# Values estimated by a neural network for real and hypothetical materials (not simulated directly)

Bi2TeSCl2 (No. 156); ML-r²SCAN+rVV10; hole mass: 1.45 m_e
WPb4Ag5IF15 (No. 100); ML-DFT (r2SCAN); hole mass: 7.4 m_e
Cd2Cs2Te2Se (No. 143); ML-r²SCAN+rVV10; hole mass: 1.25 m_e
BiAg3O3 (No. 15); ML-DFT (r2SCAN); hole mass: 2.27 m_e
Ir2Ba3S6 (No. 2); ML-DFT (r2SCAN); hole mass: 2.04 m_e
Mn8CaSr3Ba8C20N40 (No. 2); ML-r²SCAN+rVV10, without spin-orbit coupling, averaged at 300 K, over all directions; ⟨mh*⟩: 8.2 m_e
PPdF5 (No. 14); ML-DFT (r2SCAN); hole mass: 3.8 m_e
HfGaScO5 (No. 12); ML-DFT (r2SCAN); hole mass: 2.51 m_e